Sn(100) on LaPO4(001) (monazite structure) | ML-r2SCAN+rVV10 (remark: this method failed a lab check) | adhesion work (no more than twice the surface energy of the metal) 0.456 J/m²
Bi (0001)/B-terminated MgB2 (10−14) interface | ML-r2SCAN+rVV10 (remark: this method failed a lab check) | adhesion work (no more than twice the surface energy of the metal) 0.61 J/m²
Ag (111)/B-terminated AlB2 (0001) interface | ML-r2SCAN+rVV10 (remark: this method failed a lab check) | adhesion work (no more than twice the surface energy of the metal) 2.22 J/m²
Mo (110)/YVO4 (110) interface | ML-r2SCAN+rVV10 (remark: this method failed a lab check) | adhesion work (no more than twice the surface energy of the metal) 1.64 J/m²
CuAu(101) on ZrSi(210) (FeB structure) | ML-r2SCAN+rVV10 (remark: this method failed a lab check) | adhesion work (no more than twice the surface energy of the metal) 2.63 J/m²
Cu (111)/PdCoO2 (01−12) interface | ML-r2SCAN+rVV10 (remark: this method failed a lab check) | adhesion work (no more than twice the surface energy of the metal) 2.08 J/m²
Ag (111)/Si-terminated Mo3Si (110) interface | ML-r2SCAN+rVV10 (remark: this method failed a lab check) | adhesion work (no more than twice the surface energy of the metal) 2.24 J/m²
Ni (111)/HfC (001) interface | ML-r2SCAN+rVV10 (remark: this method failed a lab check) | adhesion work (no more than twice the surface energy of the metal) 3.21 J/m²